According to ML-r2SCAN+rVV10, Fm-3m NiO(100) on P63/mmc Ti2AlC(0001) (remark: this method failed a lab check) has a work of separation of 3.87 J/m².